Neural-network predictions for materials that may not exist:

ML-r2SCAN shifted to the HSE06 gap + spin-orbit coupling run on AcBiV2O8 in I-4m2 finished: optical birefringence at 589 nm = 0.179
ML-r2SCAN+rVV10 shifted to the HSE06 gap run on Ca2 Pt1 S6 Sr3 in P1 finished: optical birefringence at 589 nm = 0.173
ML-r2SCAN shifted to the HSE06 gap + spin-orbit coupling run on Bi1 Cl6 Sc1 in C2 finished: optical birefringence at 589 nm = 0.102
ML-r2SCAN+rVV10 shifted to the HSE06 gap run on C15H13RbO5 in P-1 finished: optical birefringence at 589 nm = 0.30
ML-r2SCAN shifted to the HSE06 gap run on Ag1 Al3 As2 Te2 in P-4m2 finished: optical birefringence at 589 nm = 0.095
ML-r2SCAN+rVV10 shifted to the HSE06 gap run on Co1 Fe1 H2 O4 in C2/m finished: optical birefringence at 589 nm = 0.166
ML-r2SCAN+rVV10 shifted to the HSE06 gap run on C7H6ZnN4 in C2/c finished: optical birefringence at 589 nm = 0.183
ML-r2SCAN+rVV10 shifted to the HSE06 gap run on Cl6 Cs1 Sr1 U1 in P-31c finished: optical birefringence at 589 nm = 0.0167
ML-r2SCAN+rVV10 shifted to the HSE06 gap run on Mg1 S2 Sr1 in Pmmn finished: optical birefringence at 589 nm = 0.031
ML-r2SCAN shifted to the HSE06 gap run on Hf1 Na2 O12 Te3 in R-3m finished: optical birefringence at 589 nm = 0.051
ML-r2SCAN shifted to the HSE06 gap run on TmMn2O5 in Pbam finished: optical birefringence at 589 nm = 0.190
ML-r2SCAN+rVV10 shifted to the HSE06 gap run on Ag4 Sc1 Te8 Y3 in R-3m finished: optical birefringence at 589 nm = 0.35